Estimates for ideal, clean interfaces

At the surrogate r²SCAN+rVV10 level, a cubic Si(111)/cubic K$_2$PdCl$_6$(111) stack shows a separation work of 1.57 J/m2.